ML-PBEsol+SOC gives Zn$_{2}$Ir (#151) a phonon-limited resistivity at 300 K of 26 μΩ cm.
ML-r2SCAN and r2SCAN+rVV10 gives RbHoZnSe$_{3}$ (#123) an electronic permittivity of 5.1.
ML-DFT (r2SCAN) predicts that the neutral point defect V$_\text{S}$ in LaOS (#64) (S-rich) has a formation energy of 0.7 eV.
ML-HSE06+D3 predicts that (NO$_{2}$)$_{8}$Au(PF$_{6}$)$_{7}$F$_{6}$ (#65) has an estimated band gap of 3.5 eV.
ML-r2SCAN+rVV10 gives the (001) surface of TaOF$_{2}$Br (#12) an ionization energy of 7.9 eV.
ML-r2SCAN+rVV10 predicts that Ir(001) bonded to BeO(11$\bar{2}$0) (wurtzite type) (remark: this method failed a lab check) has a work of separation of 1.1 J/m².
ML-DFT (r2SCAN) predicts that MgCu$_{2}$In$_{4}$ (#12) has a plasma frequency of 6.7 eV.
ML-r2SCAN+rVV10 with HSE06 band edges predicts that Cmcm TaB(010) on F-43m BAs(100) (remark: this method failed a lab check) has an electron barrier of 1.3 eV.